A fitted model's guesses for materials that may not exist:

Calculations on a neutral vacancy on the Ti sublattice in Ti2TaAu2B4 (titanium tantalum gold boride) (space group P-3m1) (Ti-rich) with ML-r²SCAN yield a formation energy of 4.04 eV.
Calculations on InMo(AsO4)3 (space group R-3) with ML-r²SCAN yield a modulus of elasticity in shear of 31.8 GPa.
Calculations on the (100) face of CaSeO4 (calcium selenate) (space group P21/c) with ML-r²SCAN yield an ionization potential of 7.89 eV.
Calculations on diamond (110) with a TaSi2 overlayer with ML-r2SCAN with HSE06 band edges (remark: this method failed a lab check) yield a Schottky barrier to the conduction band of 4.32 eV.
Calculations on Mg3Al4N6 (magnesium aluminum nitride) (space group P-3m1) with ML-r²SCAN yield a bulk elastic modulus of 156 GPa.
Calculations on the Ca-Cu-Zn compound Ca8Cu2Zn (space group Cm) with ML-r²SCAN yield a predicted energy gap of 0.00 eV.
With an ML model of a dielectric-dependent hybrid with spin–orbit coupling, we obtain for the junction between β-Ga2O3 and β-Al0.75In0.5Ga0.75O3, coherently strained to (−201)-oriented β-AlGaO3 (remark: this method failed a lab check) a ΔEv (β-Ga2O3 relative to β-Al0.75In0.5Ga0.75O3) of -0.36 eV.
Calculations on the (112) face of Ca-Rh compound CaRh3 (space group C2/m) with ML-r²SCAN yield an E_vac − EF of 3.89 eV.